Surrogate-model predictions

Compound, Space group, Case, Theory, Result
hexagonal GaN, -, one Cu atom in an interstitial position adjacent to the N monovacancy, estimated HSE06, pair binding energy for a Fermi level at the valence band's top -0.84 eV
β-Ga2O3, -, Zn_Ga-N_i complex, ML-HSE06, energy gain upon Zn_Ga(0) + N_i(+2) → Zn_Ga–N_i(+2) 0.8 eV
rutile GeO2, P42/mnm, single B atom replacing Ge next to Nb occupying one Ge site, ML-HSE06, binding energy (positive if they attract) (B_Ge(0) + Nb_Ge(+1) → B_Ge–Nb_Ge(+1)) 0.36 eV
InGaZnO4, P2/m, "Ca on Zn's site next to a vacancy of O, an ordered alloy", ML-estimated HSE06, association energy for Ca_Zn(0) + v_O(+2) → Ca_Zn–v_O(+2) 0.01 eV